A fitted model's guesses for materials that may not exist (not first-principles results):

In0.625Ga0.375As0.25P0.75–AlAs heterointerface, pseudomorphic on GaAs(110) by ML-HSE06+SOC (remark: this method failed a lab check) -> valence band lineup (In0.625Ga0.375As0.25P0.75 measured from AlAs) 0.4 eV
In0.625Al0.3125Ga0.0625As0.75P0.25–In0.125Ga0.875As0.5625Sb0.4375 heterointerface, pseudomorphic on GaAs(001) by ML-HSE06+SOC (remark: this method failed a lab check) -> valence band lineup (In0.625Al0.3125Ga0.0625As0.75P0.25 measured from In0.125Ga0.875As0.5625Sb0.4375) -0.7 eV
GaSb0.3125As0.6875–Mg0.875Cd0.125Se heterointerface, pseudomorphic on InAs(110) by ML-HSE06+SOC (remark: this method failed a lab check) -> valence band lineup (GaAs0.6875Sb0.3125 measured from Cd0.125Mg0.875Se) 2.0 eV
Ge0.0625Si0.9375–Ge0.625Si0.375 heterointerface, pseudomorphic on Si0.95Ge0.05(110) by ML-HSE06+SOC (remark: this method failed a lab check) -> valence band lineup (Si0.9375Ge0.0625 measured from Si0.375Ge0.625) -0.6 eV
Ge0.9375Si0.0625–Sn0.0625Si0.9375 heterointerface, pseudomorphic on Si0.75Ge0.25(001) by ML-HSE06+SOC (remark: this method failed a lab check) -> valence band lineup (Si0.0625Ge0.9375 measured from Si0.9375Sn0.0625) 0.7 eV
Ga0.4375Al0.5625N–Zn0.9375Mg0.0625O heterointerface, pseudomorphic on InN(0001) by ML-HSE06+SOC (remark: this method failed a lab check) -> valence band lineup (Al0.5625Ga0.4375N measured from Mg0.0625Zn0.9375O) -0.1 eV
In0.5625Ga0.4375As/In0.75Ga0.25As0.5P0.5 on AlAs0.5Sb0.5(001) by ML-HSE06+SOC (remark: this method failed a lab check) -> valence band lineup (In0.5625Ga0.4375As measured from In0.75Ga0.25As0.5P0.5) 0.2 eV
Cd0.25Zn0.75Te–Ga0.1875Al0.8125Sb heterointerface, pseudomorphic on AlSb(001) by ML-HSE06+SOC (remark: this method failed a lab check) -> valence band lineup (Zn0.75Cd0.25Te measured from Al0.8125Ga0.1875Sb) -0.4 eV
Ga0.25In0.75As–Zn0.1875Cd0.8125S0.6875Se0.3125 heterointerface, pseudomorphic on InP(001) by ML-HSE06+SOC (remark: this method failed a lab check) -> valence band lineup (In0.75Ga0.25As measured from Zn0.1875Cd0.8125S0.6875Se0.3125) 1.2 eV
InAs–ZnTe0.6875S0.3125 heterointerface, pseudomorphic on AlP0.25Sb0.75(001) by ML-HSE06+SOC (remark: this method failed a lab check) -> valence band lineup (InAs measured from ZnS0.3125Te0.6875) 0.3 eV
Al0.1875Ga0.8125As0.625P0.375–Ga0.25Al0.75As heterointerface, pseudomorphic on InP(110) by ML-HSE06+SOC (remark: this method failed a lab check) -> valence band lineup (Al0.1875Ga0.8125As0.625P0.375 measured from Al0.75Ga0.25As) 0.2 eV
Ga0.5In0.5P–Mg0.9375Hg0.0625S heterointerface, pseudomorphic on GaAs(110) by ML-HSE06+SOC (remark: this method failed a lab check) -> valence band lineup (In0.5Ga0.5P measured from Hg0.0625Mg0.9375S) 1.8 eV
In0.3125Al0.6875As0.5P0.5–Ge0.40625Si0.59375 heterointerface, pseudomorphic on GaAs(110) by ML-HSE06+SOC (remark: this method failed a lab check) -> valence band lineup (In0.3125Al0.6875As0.5P0.5 measured from Si0.59375Ge0.40625) -0.7 eV
ZnTe0.0625Se0.9375–Ga0.0625Al0.9375As heterointerface, pseudomorphic on GaAs(110) by ML-HSE06+SOC (remark: this method failed a lab check) -> valence band lineup (ZnSe0.9375Te0.0625 measured from Al0.9375Ga0.0625As) -0.4 eV
Al0.1875Ga0.8125As0.625P0.375–In0.5Al0.0625Ga0.4375As0.1875P0.8125 heterointerface, pseudomorphic on AlAs(110) by ML-HSE06+SOC (remark: this method failed a lab check) -> valence band lineup (Al0.1875Ga0.8125As0.625P0.375 measured from In0.5Al0.0625Ga0.4375As0.1875P0.8125) 0.1 eV
InP0.375As0.625–AlSb heterointerface, pseudomorphic on InP(001) by ML-HSE06+SOC (remark: this method failed a lab check) -> valence band lineup (InAs0.625P0.375 measured from AlSb) -0.5 eV
Mg0.625Zn0.375Se–Hg0.3125Cd0.6875S0.625Se0.375 heterointerface, pseudomorphic on GaSb(001) by ML-HSE06+SOC (remark: this method failed a lab check) -> valence band lineup (Zn0.375Mg0.625Se measured from Hg0.3125Cd0.6875S0.625Se0.375) -0.3 eV
In0.5625Al0.4375As/Ge0.875Sn0.125 on ZnTe(001) by ML-HSE06+SOC (remark: this method failed a lab check) -> valence band lineup (In0.5625Al0.4375As measured from Ge0.875Sn0.125) -0.9 eV
Al0.1875In0.8125As–Ga0.5In0.5As heterointerface, pseudomorphic on GaAs0.75Sb0.25(110) by ML-HSE06+SOC (remark: this method failed a lab check) -> valence band lineup (In0.8125Al0.1875As measured from In0.5Ga0.5As) 0.0 eV
Al0.875In0.125As–In0.25Al0.75As0.25P0.75 heterointerface, pseudomorphic on GaAs(001) by ML-HSE06+SOC (remark: this method failed a lab check) -> valence band lineup (In0.125Al0.875As measured from In0.25Al0.75As0.25P0.75) 0.3 eV
CdTe/Hg0.6875Mg0.3125Te on CdTe(110) by ML-HSE06+SOC (remark: this method failed a lab check) -> valence band lineup (CdTe measured from Hg0.6875Mg0.3125Te) -0.2 eV
InP0.5625As0.4375–Al0.1875Ga0.8125As0.5625Sb0.4375 heterointerface, pseudomorphic on GaAs(001) by ML-HSE06+SOC (remark: this method failed a lab check) -> valence band lineup (InAs0.4375P0.5625 measured from Al0.1875Ga0.8125As0.5625Sb0.4375) -0.5 eV
Al0.75Ga0.25As0.375Sb0.625–In0.25Al0.75As0.5Sb0.5 heterointerface, pseudomorphic on GaP0.1875Sb0.8125(001) by ML-HSE06+SOC (remark: this method failed a lab check) -> valence band lineup (Al0.75Ga0.25As0.375Sb0.625 measured from In0.25Al0.75As0.5Sb0.5) 0.1 eV
Ga0.9375Al0.0625As–GaSb0.25As0.75 heterointerface, pseudomorphic on InP(110) by ML-HSE06+SOC (remark: this method failed a lab check) -> valence band lineup (Al0.0625Ga0.9375As measured from GaAs0.75Sb0.25) -0.2 eV